# Surrogate-model predictions for possibly hypothetical materials

Calculations on TbSb in P63/mmc with ML-r²SCAN+rVV10 (remark: 4f levels left out) yield an estimated band gap with spin-orbit coupling of 0.0 eV.

Calculations on Ga2(PtS3)3 in P63/m (at 300 K) with ML-r2SCAN yield a lattice thermal conductivity (c) of 15 W/(m K).

Calculations on monoclinic C8H5CuCl2O2 in P2_1/c with ML-r²SCAN+rVV10 yield a volume of 12 Å³ per atom.

Calculations on monoclinic Mg9V3Cd6Pt in Pm with ML-r2SCAN yield a width of hyperbolic range of 0.00 eV.

Calculations on cubic RbCs2AlF6 in Fm-3m with ML-r2SCAN yield a distance to the next valence band of 0.00 eV.

With ML-HSE06, we obtain for orthorhombic Li2SiS3 in Imm2 an estimated band gap with spin-orbit coupling of 3.1 eV.

With ML-r2SCAN, we obtain for tetragonal Ba3YTi4 in P4/mmm a states at the Fermi level of 0.8 per eV per atom.

With ML-r²SCAN+U, we obtain for monoclinic BaCuNi2F10 in Pm a Debye temperature of 372 K.